Values estimated by a neural network for known or invented materials (not calculations).

formula	symmetry	system	theory	remark	result
orthorhombic LaCrO3	-	V_La migration, ion charge: 3, path: the easiest	ML-r²SCAN on a learned potential's paths	-	migration barrier Em 3.70 eV
CaMgSe2	R-3m	-	ML-HSE06 hybrid DFT	-	predicted bandgap energy 3.21 eV
BaCaBiO4	I4mm	-	ML-r2SCAN meta-GGA	-	enthalpy of formation -2.23 eV atom⁻¹
Sc3Bi2Se	C2/m	(11-3) surface	ML-r²SCAN+rVV10	-	work function φ 3.73 eV
Fe2B(101) covered by RuAl(100)	-	-	ML-r²SCAN+rVV10	this method failed a lab check	work of separation per unit area 5.75 J m⁻²
monolayer ZrS2 on TaS2	-	-	ML-r²SCAN+rVV10 with HSE06 band edges	this method failed a lab check	barrier height ΦBn 1.03 eV
LiHg2GaTe4	Pmn2_1	-	ML-HSE06 hybrid DFT	-	predicted bandgap energy 1.27 eV
Ta0.7Ge0.17P0.13Ox glass	-	-	ML-r2SCAN meta-GGA	a learned potential made the glass	low-frequency dielectric constant 13.8
Al-Hf-Zr-O-N glass (cation ratio Al:Hf:Zr = 64:26:10, N/(N+O) = 0.5)	-	-	ML-r²SCAN+rVV10	a learned potential made the glass	elastic modulus 173 GPa
BaCa3Ni6Ge5	P-3m1	-	ML-r2SCAN meta-GGA	-	resistivity ρ at 300 K 27.1 μΩ cm
NiInTe6	R-3	-	ML-r²SCAN+rVV10	-	Drude plasma frequency 3.78 eV
YSc2B6C6	Immm	neutral boron-site vacancy (V_B), at the B-rich extreme	ML-r2SCAN meta-GGA	-	energy of formation 2.56 eV